β-gallia-structured Al2O3(100)/Ca(001) interface
functional: ML-r2SCAN+rVV10
remark: this method failed a lab check
interfacial work of separation: 0.50 J m⁻²

As4HgIn4Se [#160], O substitutional on As (OAs)
functional: ML-DFT-HSE06
remark: further charges may be stable
transition level ε(+1/0) measured from the VBM: 0.29 eV

a-B47C53 (at.%, mass density 2.335 g cm⁻³)
functional: ML-r2SCAN+rVV10
remark: a learned potential made the glass
elastic modulus (E): 297 GPa

Ca5Au3 contact to AlN(0001)
functional: ML-r2SCAN with HSE06 band edges
remark: this method failed a lab check
Schottky barrier height for electrons: 2.21 eV

a-TiO2–WO3–SrO (69 mol% TiO2, 28 mol% WO3, 3 mol% SrO)
functional: ML-r2SCAN+rVV10
remark: a learned potential made the glass
elastic modulus (E): 79 GPa

Ca4K7NaO24Se8 [#2]
functional: ML-DFT-r2SCAN
formation energy from the elements: -1.81 eV per atom

a-In0.8P0.2O1.7 on top of 1L WSe2
functional: ML-r2SCAN with hybrid band edges
remark: a learned potential made the glass; this method failed a lab check
conduction-band offset ΔE_c (In0.8P0.2O1.7 minus WSe2): -1.10 eV

AuCd2Na3O6 [#12]
functional: ML-DFT-r2SCAN
electronic part of the relative permittivity (ε_el): 4.60

a-Ba0.57Al0.43O0.99N0.15
functional: ML-r2SCAN with HSE06's shift
remark: a learned potential made the glass; this method failed a lab check
estimated optical gap E_opt from Tauc extrapolation: 3.56 eV

MoO6Rh2 [#58]
functional: ML-r2SCAN+U
formation energy from the elements: -1.41 eV per atom

Hf7O16Si [#216]
functional: ML-r2SCAN and HSE06
electronic part of the relative permittivity (ε_el): 4.27

InGe2I5 [I4/mcm]
functional: ML-r2SCAN+rVV10
hole mass: 0.98 m_0

BeZr on an a-SiO2 substrate
functional: ML-DFT-r2SCAN
remark: a learned potential made the glass; this method failed a lab check
gate electrode EWF: 3.63 eV

Zn2In2GaSi10As5 [P-1]
functional: ML-r2SCAN+rVV10
estimated band gap: 0.61 eV

GeNb3O [#63], Ge/Nb site exchange, charge: 0
functional: ML-DFT-r2SCAN
antisite pair formation energy (nearby sites): 3.67 eV

Ba2O6TaTm [#4]
functional: ML-DFT-r2SCAN
electronic part of the relative permittivity (ε_el): 4.26

Cu9Fe3MgSn3 [#6]
functional: ML-DFT-r2SCAN
free-carrier plasma frequency: 3.84 eV

a-TiO2–SiO2–Ta2O5–Y2O3 (58.9 mol% TiO2, 30 mol% SiO2, 6.1 mol% Ta2O5, 5 mol% Y2O3)
functional: ML-DFT-r2SCAN
remark: a learned potential made the glass
estimated electronic band gap taking tail states into account: 3.08 eV

zirconium (Zr) [#194], dilute Cr impurity
functional: ML-DFT-r2SCAN
impurity solution energy relative to its pure element: 0.77 eV

Al4SrYb3 [#25]
functional: ML-DFT-PBEsol
electrical resistivity at 300 K: 42.4 uOhm cm

Ag2GeMn2O18P4 [#12], O vacancy (VO)
functional: ML-DD-RSH-CAM
remark: further charges may be stable
transition level ε(+1/0) measured from the VBM: 1.93 eV

Cd7GeLa7O37Ta7 [#129]
functional: ML-DFT-r2SCAN
electronic part of the relative permittivity (ε_el): 4.53

C8H12N8O5 [#2]
functional: ML-r2SCAN+rVV10
hole mass: 9.7 m_0

silver vanadium trioxide (AgVO3) [#9]
functional: ML-DFT-r2SCAN
remark: without LO-TO splitting
highest phonon wavenumber at q = 0 (without LO–TO splitting): 924 cm-1

In0.8125Ga0.1875As0.75P0.25/InxGa1−xP (x = 0.8125) grown on InP(001)
functional: ML-HSE06 + spin-orbit coupling
remark: this method failed a lab check
CBO (In0.8125Ga0.1875P relative to In0.8125Ga0.1875As0.75P0.25): 0.36 eV

CdSb2S3I2 [C2/m]
functional: ML-r2SCAN+rVV10
formation energy from the elements: -0.45 eV per atom

MoCr2MnB4 [Pmm2], neutral Mn vacancy, Mn-rich
functional: ML-DFT-r2SCAN
defect formation energy: 2.12 eV

Au7Fe2HfRb7Se18Sn7 [#4], at 300 K
functional: ML-r2SCAN+rVV10
isotope-pure lattice thermal conductivity (LTC): 0.281 W/m-K

1L WSi2N4 on a PtTe2 electrode
functional: ML-r2SCAN+rVV10 with HSE06 band edges
remark: this method failed a lab check
Schottky barrier height for electrons: 1.36 eV

InNiPt2Si2(10-10) slab [#194]
functional: ML-DFT-r2SCAN
r²SCAN adsorption energy of F: -1.35 eV

CaLa on an a-HfO2 substrate
functional: ML-DFT-r2SCAN
remark: a learned potential made the glass; this method failed a lab check
gate electrode EWF: 3.24 eV

monolayer phosphorene on Ir(110)
functional: ML-r2SCAN+rVV10 with HSE06 band edges
remark: this method failed a lab check
Schottky barrier height for electrons: 0.52 eV